Machine-learning estimates, not calculations

{"formula": "cubic actinium dihydride (110)/hexagonal nickel antimonide (10-11) stack", "xc": "surrogate r²SCAN+rVV10", "W_sep [J/m^2]": 1.84}
{"formula": "tetragonal Ir3Si(001)/orthorhombic Gd3NbO7(010) stack", "xc": "surrogate r²SCAN+rVV10", "remark": "this method failed a lab check: work of separation", "W_sep [J/m^2]": 1.55}
{"formula": "beryllium(0001) on top of Ru-terminated ruthenium monosilicide (111)", "xc": "surrogate r²SCAN+rVV10", "remark": "this method has passed no lab check, and failed one on pairs that react", "W_sep [J/m^2]": 3.75}
{"formula": "Fe2P-type palladium silicide (0001)/WC-type zirconium monotelluride (11-20) stack", "xc": "surrogate r²SCAN+rVV10", "W_sep [J/m^2]": 2.15}
{"formula": "tetragonal InGaAs2(100) [zincblende (110)]/orthorhombic barium zinc fluoride (010) stack", "xc": "surrogate r²SCAN+rVV10", "W_sep [J/m^2]": 0.63}
{"formula": "hexagonal Pt2Ge(10-11)/hexagonal Nb3S4(10-10) stack", "xc": "surrogate r²SCAN+rVV10", "W_sep [J/m^2]": 1.96}
{"formula": "tetragonal Ti5Si4(001)/tetragonal Ba2Nb5O9(001) stack", "xc": "surrogate r²SCAN+rVV10", "W_sep [J/m^2]": 2.01}
{"formula": "tetragonal iron platinum (100)/L12 NbRh3(111) stack", "xc": "surrogate r²SCAN+rVV10", "W_sep [J/m^2]": 4.22}
{"formula": "orthorhombic gadolinium scandate (110)/monoclinic ScAl3N4(010) [wurtzite (11-20)] stack", "xc": "surrogate r²SCAN+rVV10", "W_sep [J/m^2]": 2.48}
{"formula": "monoclinic titanium monoxide (20-1)/cubic vanadium nitride (100) stack", "xc": "surrogate r²SCAN+rVV10", "W_sep [J/m^2]": 3.36}
{"formula": "TiAl3-type NbGa3(101)/orthorhombic LaOS(110) stack", "xc": "surrogate r²SCAN+rVV10", "remark": "this method failed a lab check: work of separation", "W_sep [J/m^2]": 1.76}
{"formula": "FeB-type titanium monoboride (101)/wurtzite-stannite Cu2MgSiS4(010) stack", "xc": "surrogate r²SCAN+rVV10", "remark": "this method failed a lab check: work of separation", "W_sep [J/m^2]": 2.18}
{"formula": "hexagonal Sc5Ge3(10-10)/orthorhombic lanthanum indate (100) stack", "xc": "surrogate r²SCAN+rVV10", "remark": "this method failed a lab check: work of separation", "W_sep [J/m^2]": 3.31}
{"formula": "F-43m AlAs(110) on F-43m CdTe(110)", "xc": "surrogate r²SCAN+rVV10", "W_sep [J/m^2]": 0.49}
{"formula": "Cu3Au(111) on top of PdCoO2(01−12)", "xc": "surrogate r²SCAN+rVV10", "remark": "this method has passed no lab check, and failed one on pairs that react", "W_sep [J/m^2]": 1.95}
{"formula": "cubic ScPt(110)/cubic TiIr3(100) stack", "xc": "surrogate r²SCAN+rVV10", "W_sep [J/m^2]": 4.18}